Machine-learning estimates, not calculations

1. Fm-3m HoS(100) on Fd-3m YRh2(100): ML-predicted r²SCAN+rVV10 work of separation 2.24 J/m²